Ir2MnGa (I4/mmm, tetragonal) by ML-r2SCAN (remark: probably metallic, and in good metals electrons carry most of the heat) => minimum lattice thermal conductivity 0.97 W/m-K
NaPdF3 (P-1, triclinic) by ML-r2SCAN => minimum lattice thermal conductivity 0.734 W/m-K
Zr5Cu4In (P4/mmm, tetragonal) by ML-r2SCAN (remark: probably metallic, and in good metals electrons carry most of the heat) => minimum lattice thermal conductivity 0.736 W/m-K
Ba2CuO2Cl2 (I4/mmm, tetragonal) by ML-r2SCAN => minimum lattice thermal conductivity 0.699 W/m-K
Ba9Sr6Ti8V12Si5 (P6_3/mmc, hexagonal) by ML-r2SCAN (remark: probably metallic, and in good metals electrons carry most of the heat) => minimum lattice thermal conductivity 0.489 W/m-K
Sr2SiIrCo2 (Pmmm, orthorhombic) by ML-r2SCAN (remark: probably metallic, and in good metals electrons carry most of the heat) => minimum lattice thermal conductivity 0.576 W/m-K
NdCoGe (P4/nmm, tetragonal) by ML-r2SCAN (remark: probably metallic, and in good metals electrons carry most of the heat) => minimum lattice thermal conductivity 0.676 W/m-K
AlHf2Rh9 (P4/mmm) by ML-r2SCAN (remark: probably metallic, and in good metals electrons carry most of the heat) => minimum lattice thermal conductivity 1.08 W/m-K
ZrTiTe (I4/mmm, tetragonal) by ML-r2SCAN (remark: probably metallic, and in good metals electrons carry most of the heat) => minimum lattice thermal conductivity 0.690 W/m-K
Ca4Co3FeSi8O24 (P1, triclinic) by ML-r2SCAN+U => minimum lattice thermal conductivity 1.69 W/m-K
V2Rh (Fd-3m, cubic) by ML-r2SCAN (remark: probably metallic, and in good metals electrons carry most of the heat) => minimum lattice thermal conductivity 1.29 W/m-K
ordered Li0.75Cs0.25 (Fm-3m, cubic) by ML-r2SCAN (remark: probably metallic, and in good metals electrons carry most of the heat) => minimum lattice thermal conductivity 0.296 W/m-K
Ta8V20CoRu3 (P4mm, tetragonal) by ML-r2SCAN (remark: probably metallic, and in good metals electrons carry most of the heat) => minimum lattice thermal conductivity 1.02 W/m-K
Ti5Ta (Cmmm) by ML-r2SCAN (remark: probably metallic, and in good metals electrons carry most of the heat) => minimum lattice thermal conductivity 0.789 W/m-K
HoThCo4 (F-43m, cubic) by ML-r2SCAN (remark: probably metallic, and in good metals electrons carry most of the heat) => minimum lattice thermal conductivity 0.637 W/m-K
SrAg4O2 (Cmmm, orthorhombic) by ML-r2SCAN (remark: probably metallic, and in good metals electrons carry most of the heat) => minimum lattice thermal conductivity 0.602 W/m-K
La12GaSi6 (Im-3, cubic) by ML-r2SCAN (remark: probably metallic, and in good metals electrons carry most of the heat) => minimum lattice thermal conductivity 0.370 W/m-K
CaLaSb5Ga2 (P4/mmm, tetragonal) by ML-r2SCAN (remark: probably metallic, and in good metals electrons carry most of the heat) => minimum lattice thermal conductivity 0.457 W/m-K
SrFeAl6 (P4/mmm, tetragonal) by ML-r2SCAN (remark: probably metallic, and in good metals electrons carry most of the heat) => minimum lattice thermal conductivity 1.07 W/m-K
Ca2TeSe5 (Cm) by ML-r2SCAN+rVV10 => minimum lattice thermal conductivity 0.463 W/m-K
MgInScSe4 (I-4, tetragonal) by ML-r2SCAN+rVV10 => minimum lattice thermal conductivity 0.398 W/m-K
Sn4Rh5Au8 (P2_1/m, monoclinic) by ML-r2SCAN (remark: probably metallic, and in good metals electrons carry most of the heat) => minimum lattice thermal conductivity 0.571 W/m-K
Mo4Al3 (I4/mmm) by ML-r2SCAN (remark: probably metallic, and in good metals electrons carry most of the heat) => minimum lattice thermal conductivity 1.34 W/m-K
Mn3RhSi2 (Pmc2_1, orthorhombic) by ML-r2SCAN (remark: probably metallic, and in good metals electrons carry most of the heat) => minimum lattice thermal conductivity 1.21 W/m-K